Within ML-r2SCAN+rVV10, a-Ba0.97B0.03Ox (remark: a learned potential made the glass) is found to have a density of 5.48 g/cm3.